Neural-network predictions:

ML-r2SCAN+rVV10 with HSE06 band edges run on monolayer SnO on VSe2 (remark: this method failed a lab check) finished: Schottky barrier height for electrons = 2.8 eV
ML-r2SCAN+rVV10 with HSE06 band edges run on monolayer ZrS3 on PdTe2 (remark: this method failed a lab check) finished: Schottky barrier height for electrons = 0.2 eV
ML-r2SCAN+rVV10 with HSE06 band edges run on Ag(110)/α-In₂Se₃ monolayer (tetrahedral In down) contact (remark: this method failed a lab check) finished: Schottky barrier height for electrons = 0.1 eV
ML-r2SCAN+rVV10 with HSE06 band edges run on Ti(101̄1)/PbI₂ monolayer contact (remark: this method failed a lab check) finished: Schottky barrier height for electrons = 1.1 eV
ML-r2SCAN+rVV10 with HSE06 band edges run on Zn(101̄0)/antimonene monolayer contact (remark: this method failed a lab check) finished: Schottky barrier height for electrons = 0.8 eV
ML-r2SCAN+rVV10 with HSE06 band edges run on Rh(111)/MoTe₂ monolayer contact (remark: this method failed a lab check) finished: Schottky barrier height for electrons = 0.8 eV
ML-r2SCAN+rVV10 with HSE06 band edges run on IrTe₂/Bi₂Te₃ monolayer contact (remark: this method failed a lab check) finished: Schottky barrier height for electrons = -0.2 eV
ML-r2SCAN+rVV10 with HSE06 band edges run on Au(100)/antimonene monolayer contact (remark: this method failed a lab check) finished: Schottky barrier height for electrons = 0.8 eV